A fitted model's guesses for real and hypothetical materials (not first-principles results):

ML-DFT (r2SCAN) run on Mg3Ni7Se4 (I4/m) finished: interband ε2 (0.5 eV) = 49
ML-DFT (r2SCAN) run on Zn2CuO3 (Cc) finished: transverse sound speed = 2.47 km/s